Properties predicted by machine learning for real and hypothetical materials (not simulated directly):

Q: What does ML-r²SCAN with HSE06's shift give for amorphous aluminum germanium oxide (Al0.67Ge0.33O1.665) (remark: a learned potential made the glass; this method failed a lab check)?
A: The predicted Tauc bandgap E_g is 4.7 eV.

Task: estimate the ML-r²SCAN with HSE06's shift result for amorphous Si61Al39 oxynitride with 35% N (remark: a learned potential made the glass; this method failed a lab check).
Answer: predicted Tauc bandgap E_g 5.4 eV

Task: estimate the ML-r²SCAN with HSE06's shift result for amorphous magnesium germanium silicon lanthanum oxide (Mg0.54Ge0.34Si0.08La0.04O1.44) (remark: a learned potential made the glass; this method failed a lab check).
Answer: predicted Tauc bandgap E_g 4.6 eV

Q: What does ML-r²SCAN with HSE06's shift give for amorphous lanthanum yttrium titanium oxide (La0.47Y0.39Ti0.14O1.57) (remark: a learned potential made the glass; this method failed a lab check)?
A: The predicted Tauc bandgap E_g is 4.7 eV.

Q: What does ML-r²SCAN with HSE06's shift give for amorphous Ti23.9Sn11.3O53.8N11 (remark: a learned potential made the glass; this method failed a lab check)?
A: The predicted Tauc bandgap E_g is 3.3 eV.

Q: What does ML-r²SCAN with HSE06's shift give for amorphous Si72Al16Fe12 oxynitride with 10% N (remark: a learned potential made the glass; this method failed a lab check)?
A: The predicted Tauc bandgap E_g is 4.9 eV.

Q: What does ML-r²SCAN with HSE06's shift give for amorphous Te-Ag-Hf (26 at.% Ag and 14 at.% Hf, balance Te) (remark: a learned potential made the glass; this method failed a lab check)?
A: The predicted Tauc bandgap E_g is 0.9 eV.

Q: What does ML-r²SCAN with HSE06's shift give for amorphous Fe69Si31 oxide (remark: a learned potential made the glass; this method failed a lab check)?
A: The predicted Tauc bandgap E_g is 4.2 eV.

Task: estimate the ML-r²SCAN with HSE06's shift result for amorphous boron titanium oxide (B0.6Ti0.4O1.7) (remark: a learned potential made the glass; this method failed a lab check).
Answer: predicted Tauc bandgap E_g 4.4 eV

Task: estimate the ML-r²SCAN with HSE06's shift result for amorphous Te-Si-Sb (20 at.% Si and 17 at.% Sb, balance Te) (remark: a learned potential made the glass; this method failed a lab check).
Answer: predicted Tauc bandgap E_g 1.0 eV

Task: estimate the ML-r²SCAN with HSE06's shift result for amorphous Mo66Si21Hf13 oxide (remark: a learned potential made the glass; this method failed a lab check).
Answer: predicted Tauc bandgap E_g 4.1 eV

Q: What does ML-r²SCAN with HSE06's shift give for amorphous Si-Ba-Al-B-O (cation ratio Si:Ba:Al:B = 84:7:6:3) (remark: a learned potential made the glass; this method failed a lab check)?
A: The predicted Tauc bandgap E_g is 7.0 eV.